In0.5625Al0.4375As/AlAs on AlP(001) by ML-HSE06 + spin-orbit coupling (remark: this method failed a lab check) => valence band discontinuity ΔEv (positive if higher in In0.5625Al0.4375As) 0.55 eV
In0.3125Ga0.6875As/In0.1875Al0.8125P on GaAs0.8125P0.1875(001) by ML-HSE06 + spin-orbit coupling (remark: this method failed a lab check) => valence band discontinuity ΔEv (positive if higher in In0.3125Ga0.6875As) 1.06 eV
interface of CdSe with MgS, strained to Zn0.75Cd0.25Se (001) by ML-HSE06 + spin-orbit coupling (remark: this method failed a lab check) => valence band discontinuity ΔEv (positive if higher in CdSe) 1.61 eV
interface of Zn0.6875Cd0.3125S0.125Se0.875 with Zn0.8125Cd0.1875Se0.875Te0.125, strained to Zn0.75Cd0.25Se (001) by ML-HSE06 + spin-orbit coupling (remark: this method failed a lab check) => valence band discontinuity ΔEv (positive if higher in Zn0.6875Cd0.3125S0.125Se0.875) -0.27 eV
interface of GaSb0.5As0.5 with In0.8125Al0.1875As0.6875P0.3125, strained to GaSb (001) by ML-HSE06 + spin-orbit coupling (remark: this method failed a lab check) => valence band discontinuity ΔEv (positive if higher in GaAs0.5Sb0.5) 0.55 eV
AlAs0.0625P0.9375/GaAs0.9375P0.0625 on Ge(110) by ML-HSE06 + spin-orbit coupling (remark: this method failed a lab check) => valence band discontinuity ΔEv (positive if higher in AlAs0.0625P0.9375) -0.90 eV
In0.625Ga0.375P/In0.5Al0.5P on AlAs0.5P0.5(001) by ML-HSE06 + spin-orbit coupling (remark: this method failed a lab check) => valence band discontinuity ΔEv (positive if higher in In0.625Ga0.375P) 0.35 eV
interface of Ga0.6875Al0.3125Sb with Al0.125Ga0.875As0.3125Sb0.6875, strained to GaSb (001) by ML-HSE06 + spin-orbit coupling (remark: this method failed a lab check) => valence band discontinuity ΔEv (positive if higher in Al0.3125Ga0.6875Sb) -0.04 eV
interface of Ga0.3125Al0.6875P with Ga0.625Al0.375P, strained to Al0.5Ga0.5P (001) by ML-HSE06 + spin-orbit coupling (remark: this method failed a lab check) => valence band discontinuity ΔEv (positive if higher in Al0.6875Ga0.3125P) -0.19 eV
interface of In0.9375Al0.0625As0.9375Sb0.0625 with Hg0.125Mg0.875S0.3125Se0.6875, strained to InP (001) by ML-HSE06 + spin-orbit coupling (remark: this method failed a lab check) => valence band discontinuity ΔEv (positive if higher in In0.9375Al0.0625As0.9375Sb0.0625) 1.72 eV
interface of Si with Ge0.59375Si0.40625, strained to Ge (110) by ML-HSE06 + spin-orbit coupling (remark: this method failed a lab check) => valence band discontinuity ΔEv (positive if higher in Si) -0.31 eV
interface of Al0.25In0.75As with Al0.25Ga0.75P0.6875Sb0.3125, strained to InP (001) by ML-HSE06 + spin-orbit coupling (remark: this method failed a lab check) => valence band discontinuity ΔEv (positive if higher in In0.75Al0.25As) -0.24 eV
interface of In0.75Al0.1875Ga0.0625As0.9375Sb0.0625 with In0.125Al0.875As0.6875P0.3125, strained to GaSb (001) by ML-HSE06 + spin-orbit coupling (remark: this method failed a lab check) => valence band discontinuity ΔEv (positive if higher in In0.75Al0.1875Ga0.0625As0.9375Sb0.0625) 0.20 eV
interface of AlP0.8125As0.1875 with GaP0.375As0.625, strained to Al0.25Ga0.75P (001) by ML-HSE06 + spin-orbit coupling (remark: this method failed a lab check) => valence band discontinuity ΔEv (positive if higher in AlAs0.1875P0.8125) -0.92 eV
interface of In0.375Ga0.625As0.6875Sb0.3125 with In0.5Al0.5As0.75P0.25, strained to In0.5Ga0.5As (001) by ML-HSE06 + spin-orbit coupling (remark: this method failed a lab check) => valence band discontinuity ΔEv (positive if higher in In0.375Ga0.625As0.6875Sb0.3125) 0.74 eV
interface of AlSb0.5As0.5 with GaSb0.9375As0.0625, strained to InP (001) by ML-HSE06 + spin-orbit coupling (remark: this method failed a lab check) => valence band discontinuity ΔEv (positive if higher in AlAs0.5Sb0.5) -0.90 eV
interface of Cd0.4375Zn0.5625Se with InP, strained to GaAs (110) by ML-HSE06 + spin-orbit coupling (remark: this method failed a lab check) => valence band discontinuity ΔEv (positive if higher in Zn0.5625Cd0.4375Se) -0.47 eV
Si/Si0.71875Ge0.28125 on ZnSe0.8125Te0.1875(110) by ML-HSE06 + spin-orbit coupling (remark: this method failed a lab check) => valence band discontinuity ΔEv (positive if higher in Si) -0.15 eV
interface of In0.25Al0.4375Ga0.3125N with GaN, strained to In0.125Ga0.875N (0001) by ML-HSE06 + spin-orbit coupling (remark: this method failed a lab check) => valence band discontinuity ΔEv (positive if higher in In0.25Al0.4375Ga0.3125N) -0.09 eV
interface of Si with MgS, strained to Si (001) by ML-HSE06 + spin-orbit coupling (remark: this method failed a lab check) => valence band discontinuity ΔEv (positive if higher in Si) 2.11 eV
interface of AlAs with In0.625Al0.1875Ga0.1875As, strained to Hg0.6875Cd0.3125Se (001) by ML-HSE06 + spin-orbit coupling (remark: this method failed a lab check) => valence band discontinuity ΔEv (positive if higher in AlAs) -0.20 eV
interface of Ga0.5625In0.4375As with In0.6875Ga0.3125As0.4375P0.5625, strained to InP (001) by ML-HSE06 + spin-orbit coupling (remark: this method failed a lab check) => valence band discontinuity ΔEv (positive if higher in In0.4375Ga0.5625As) 0.21 eV
interface of In0.3125Al0.5Ga0.1875N with Ga0.6875Al0.3125N, strained to GaN (0001) by ML-HSE06 + spin-orbit coupling (remark: this method failed a lab check) => valence band discontinuity ΔEv (positive if higher in In0.3125Al0.5Ga0.1875N) 0.30 eV
interface of Ge with Ge0.28125Si0.71875, strained to Si (001) by ML-HSE06 + spin-orbit coupling (remark: this method failed a lab check) => valence band discontinuity ΔEv (positive if higher in Ge) 0.77 eV
interface of In0.375Ga0.625As0.5625Sb0.4375 with In0.6875Ga0.3125As0.5P0.5, strained to InAs0.8125Sb0.1875 (001) by ML-HSE06 + spin-orbit coupling (remark: this method failed a lab check) => valence band discontinuity ΔEv (positive if higher in In0.375Ga0.625As0.5625Sb0.4375) 0.32 eV
interface of In0.5Ga0.5As0.1875P0.8125 with Al0.5625In0.4375As, strained to InAs (001) by ML-HSE06 + spin-orbit coupling (remark: this method failed a lab check) => valence band discontinuity ΔEv (positive if higher in In0.5Ga0.5As0.1875P0.8125) 0.13 eV
interface of Ge0.125Si0.875 with ZnTe0.3125S0.6875, strained to Al0.375Ga0.625As (001) by ML-HSE06 + spin-orbit coupling (remark: this method failed a lab check) => valence band discontinuity ΔEv (positive if higher in Si0.875Ge0.125) 0.54 eV
interface of In0.3125Al0.5Ga0.1875As with Ga0.5625In0.4375As, strained to InP (001) by ML-HSE06 + spin-orbit coupling (remark: this method failed a lab check) => valence band discontinuity ΔEv (positive if higher in In0.3125Al0.5Ga0.1875As) -0.23 eV
In0.0625Al0.9375P/Al0.25Ga0.75P on GaP(001) by ML-HSE06 + spin-orbit coupling (remark: this method failed a lab check) => valence band discontinuity ΔEv (positive if higher in In0.0625Al0.9375P) -0.35 eV
interface of In0.5625Ga0.4375As0.0625P0.9375 with Ge0.40625Si0.59375, strained to GaAs (110) by ML-HSE06 + spin-orbit coupling (remark: this method failed a lab check) => valence band discontinuity ΔEv (positive if higher in In0.5625Ga0.4375As0.0625P0.9375) -0.51 eV
interface of InP0.625As0.375 with AlSb0.5625As0.4375, strained to InP (001) by ML-HSE06 + spin-orbit coupling (remark: this method failed a lab check) => valence band discontinuity ΔEv (positive if higher in InAs0.375P0.625) -0.26 eV
interface of ZnTe0.3125Se0.6875 with Cd0.5Hg0.5S, strained to InP (001) by ML-HSE06 + spin-orbit coupling (remark: this method failed a lab check) => valence band discontinuity ΔEv (positive if higher in ZnSe0.6875Te0.3125) 0.62 eV